Approximate values from a learned model for materials that may not exist (not calculations).

Compound	Symmetry	Case	Method	Defect formation enthalpy ΔH_f [eV]
CaRuO4	P-1	neutral O vacancy, O-rich	ML-DFT (r2SCAN)	1.87
RbInTe2	No. 140	Vac_Te×, under tellurium-rich conditions	ML-r2SCAN+rVV10	2.33
orthorhombic lithium indium selenide	-	Vac_Li×, under lithium-rich conditions	ML-DFT (r2SCAN)	3.46
Ga3Co6Ge2B5Ir4	No. 25	Vac_B×, under boron-rich conditions	ML-DFT (r2SCAN)	0.34
Sr2Si2IrPd	P1	neutral Si vacancy, Si-rich	ML-DFT (r2SCAN)	2.66
TiNb3S6	No. 6	Vac_S×, under sulfur-rich conditions	ML-DFT (r2SCAN)	3.62
YFe4Ge2	No. 58	Vac_Y×, under yttrium-rich conditions	ML-DFT (r2SCAN)	3.97
LaTiAsN	No. 164	Vac_N×, under nitrogen-rich conditions	ML-DFT (r2SCAN)	3.77
CaGe	Cmcm	neutral Ca vacancy, Ca-rich	ML-DFT (r2SCAN)	2.22
FeCo6Si3	P21/m	neutral Si vacancy, Si-rich	ML-DFT (r2SCAN)	1.98
H28C27O11	No. 8	Vac_O×, under oxygen-rich conditions	ML-hybrid DFT (HSE06)	1.83
La2PdBi	Pnma	neutral La vacancy, La-rich	ML-r2SCAN+rVV10	2.67
Zr8Sc9Sn7	I4mm	neutral Zr vacancy, Zr-rich	ML-DFT (r2SCAN)	0.86
SrMo2O7	P1	neutral Mo vacancy, Mo-rich	ML-DFT (r2SCAN)	11.00
Ce2ZrS5	No. 62	Vac_S×, under sulfur-rich conditions	ML-hybrid DFT (HSE06)	3.55
calcium zirconium oxide	No. 140	Vac_O×, under oxygen-rich conditions	ML-DFT (r2SCAN)	6.81